In place of calculations or measurements, all entries below give a machine-learned model's estimate of what the named method would yield. Some random noise has been added.

Going by surrogate DFT (r2SCAN), the bulk-to-interface segregation energy for antimony on a host lattice site where RuO₂ (rutile type) meets Si(110) (remark: an idealized interface) should be -0.2 eV.
According to surrogate hybrid DFT (HSE06), the trap binding energy (last interstitial only, all species neutral, positive if trapped) for a single carbon interstitial bound to a cluster of three C substituted next to a vacancy in diamond-cubic Ge (Fd-3m) equals about 4.58 eV.
The surrogate hybrid DFT (HSE06) functional places the complex binding energy (positive = bound) for neutral pair from neutral constituents for interstitial Au next to interstitial Hf in 3C-SiC (F-43m) at 2.84 eV.
In the case of the hafnium interstitial at the boundary between Si(111) and a film of Au (remark: an idealized interface), the best-site segregation energy (interface minus semiconductor interior) from surrogate DFT (r2SCAN) is about -3.6 eV.
Next is the (La_Ge–Zn_Ge) defect complex in diamond-cubic germanium (Fd-3m), where surrogate hybrid DFT (HSE06) puts the binding energy of the complex for neutral defects (energy released on pairing) at about 1.1 eV.
The surrogate hybrid DFT (HSE06) data give the binding energy Eb (positive = bound) for neutral pair from neutral constituents for a Ta interstitial paired with a H interstitial (Ta(i)–H(i)) in zinc-blende ZnSe (F-43m) as about 2.3 eV.
With exchange and correlation described by surrogate hybrid DFT (HSE06), the E$_{bind}$ for neutral defects (positive if bound) for the Fe-Ta pair (Fe$_{\mathrm{Ga}}$–Ta$_{\mathrm{i}}$) in beta-Ga$_{2}$O$_{3}$ (C2/m) is 1.9 eV.
Going by surrogate hybrid DFT (HSE06), the E_bind (positive = bound) for neutral defects for a C substitutional on Ga adjacent to a Nb substitutional on In in CuAu-I ordered In0.5Ga0.5As (P-4m2, #115, ordered arrangement of the alloy atoms) should be 0.2 eV.
The surrogate hybrid DFT (HSE06) prediction for the binding energy (positive if they attract) (between neutral defects) of the H–Cr complex (H_i–Cr_i) in cubic In2O3 is 0.7 eV.
For a vacancy of Mg next to interstitial Mn in MgO (Fm-3m), the surrogate hybrid DFT (HSE06) pair binding energy for neutral pair from neutral constituents (positive if bound) is 10.4 eV.
With surrogate DFT (r2SCAN), the work of separation after relaxation for the Pd(111)/PtCoO₂(01-12) stack with 1.3e15 atoms/cm² of oxygen between the layers (remark: not checked against measurements) is 1.4 J/m².
The surrogate r2SCAN+rVV10 relaxed work of adhesion for an interface holding nitrogen at a coverage of 1/3 ML between CuPd(110) and α-cristobalite-type SiO₂(111) (remark: this method failed a lab check: a work of adhesion's change between two substrates) is 0.5 J/m².
Evaluating the complex binding energy (neutral pair from neutral constituents, isolated defects minus complex) for a fluorine–nickel defect pair (Fᵢ–Ni_Si) in diamond cubic silicon with surrogate hybrid DFT (HSE06) gives 1.13 eV.
The short answer is that the surrogate DFT (r2SCAN) relaxed separation work (lower of the values for leaving the impurity on the film or on the substrate) for Rh(111)/LaAlO₃(10-10) with carbon at an areal density of 8.6 nm^-2 between film and substrate (remark: not checked against measurements) is 0.3 J/m².
The surrogate DFT (r2SCAN) number for the interfacial segregation energy of interstitial gold at the interface of Er₂Pt on Si(001) (remark: an idealized interface) is -3.69 eV.
With exchange and correlation described by surrogate DFT (r2SCAN), the interface segregation energy for the titanium interstitial at the plane of contact between a-CaO and Si(001) (remark: an idealized interface; a learned potential made the glass) is -0.3 eV.
Applied to chromium occupying one Mo site paired with substitutional niobium on the Mo site at nearest-neighbour distance in single-layer MoS₂, surrogate hybrid DFT (HSE06) gives the pair stabilization energy (energy saved by combining two neutral defects into a neutral complex) as about 0.8 eV.
